Surrogate-model predictions for materials that may not exist:

formula & symmetry & system & theory & remark & result \\
\hline
C$_6$H$_5$NS$_4$ & C2 & - & ML-r2SCAN+rVV10 & - & estimated bandgap energy 2.14 eV \\
Ti3CrCo2 & Cmmm & (110) surface & ML-r2SCAN+rVV10 & - & surface formation energy 2.66 J/m² \\
NiFeSn2F8 & P-1 & - & ML-r2SCAN+U & without LO-TO splitting & highest phonon wavenumber at q = 0 (without LO–TO splitting) 485 1/cm \\
In0.5Ga0.5As/In0.6875Al0.3125As on In0.5Ga0.5As(001) & - & - & ML-HSE06 with spin–orbit coupling & this method failed a lab check & valence band offset (In$_{0.5}$Ga$_{0.5}$As relative to In$_{0.6875}$Al$_{0.3125}$As) 0.10 eV \\
amorphous In5Ag2Se82S11 & - & - & ML-r2SCAN & a learned potential made the glass & static dielectric constant 10.6 \\
melt-quenched amorphous germanium aluminum titanium bismuth oxide (Al/(Ge+Al+Ti+Bi) = 0.26, Ti/(Ge+Al+Ti+Bi) = 0.12, Bi/(Ge+Al+Ti+Bi) = 0.06) & - & - & ML-r2SCAN & a learned potential made the glass & static dielectric constant 8.7 \\
KNaZnP2O7 & P21/c & - & ML-r2SCAN & - & ion-clamped dielectric constant 2.37 \\
CuMg$_{31}$O$_{32}$ (211) & Pm-3m & - & ML-r2SCAN+rVV10 & - & ionization potential (IP) 4.29 eV \\
C$_{10}$H$_5$BrCl$_2$N$_2$ & P2$_1$ & - & ML-r2SCAN+rVV10 & - & compression modulus 12.1 GPa \\
melt-quenched amorphous titanium tantalum hafnium oxide (Ta/(Ti+Ta+Hf) = 0.18, Hf/(Ti+Ta+Hf) = 0.13) & - & - & ML-r2SCAN with HSE06's shift & a learned potential made the glass; this method failed a lab check & estimated E$_{Tauc}$ 4.12 eV \\
ReO$_3$ in contact with Ge(110) & - & - & ML-r2SCAN & - & interface energy -0.82 J/m² \\
FeIr3O8 & Immm & (011) surface & ML-RPBE & - & DFT-RPBE adsorption energy E$_{ads}$ of Cl -0.41 eV \\